A fitted model's guesses for known or invented materials (not simulated directly).

## amorphous SiO₂–HfO₂ dielectric stack incorporating a layer of Ge–W–O with cation fractions of 50% Ge and 50% W
ML-r2SCAN meta-GGA results
remark: a learned potential made the glass; this method failed a lab check; the HfO2 is largely crystalline
V_th shift: -0.198 V

## NiBiVO₅(112) slab [C2/m, no. 12], from the bulk band edges
ML-HSE06 hybrid DFT results
ionisation energy: 7.75 eV

## CaPtAg [Cmcm, no. 63]
ML-r2SCAN meta-GGA results
Drude plasma frequency: 4.68 eV

## MgZn₂Po₃ [Cc, no. 9], Zn-on-Mg antisite defect, growth conditions giving the lowest defect formation energy
ML-r²SCAN with HSE06 band edges results
remark: further charges may be stable
formation energy with the Fermi level at midgap: -0.07 eV

## β-(AlₓGa₁₋ₓ)₂O₃ (x = 0.625)–β-Al₁.₂₅In₀.₂₅Ga₀.₅O₃ heterointerface, (010) orientation, at the in-plane lattice constant of β-Al₀.₂₅Ga₁.₇₅O₃
an ML model of a dielectric-dependent hybrid with spin–orbit coupling results
remark: this method failed a lab check
valence-band offset (β-Al₁.₂₅Ga₀.₇₅O₃ minus β-Al₁.₂₅In₀.₂₅Ga₀.₅O₃): 0.08 eV

## tetragonal zirconia-structured HfO₂ (001) with a CuPd (110) overlayer
ML-r²SCAN+rVV10 results
remark: this method failed a lab check
ideal work of separation (W_sep): 1.19 J/m²

## Mn3Co3Si2 [R3m]
ML-r2SCAN meta-GGA results
predicted energy gap: 0.00 eV

## baddeleyite-structured ZrO₂ (001) with an AgMg (110) overlayer
ML-r²SCAN+rVV10 with HSE06 band edges results
φ_Bn: 0.84 eV

## amorphous B73K17Li10 oxide
ML-r²SCAN with HSE06's shift results
remark: a learned potential made the glass; this method failed a lab check
predicted optical gap E_opt from Tauc extrapolation: 7.03 eV

## UMn9Nb6Ir3Ru3 [P-3m1]
ML-r2SCAN meta-GGA results
resistivity ρ at 300 K: 116 micro-ohm cm

## amorphous 71SiO₂-15.5Al₂O₃-13.5Ta₂O₅ (mol%)
ML-r2SCAN meta-GGA results
remark: a learned potential made the glass
ΔE_f: -2.95 eV/atom

## cubic SiC₂N₄ (100) with a tetragonal ZrS (001) overlayer
ML-r²SCAN+rVV10 results
remark: this method failed a lab check
separation work: 0.88 J/m²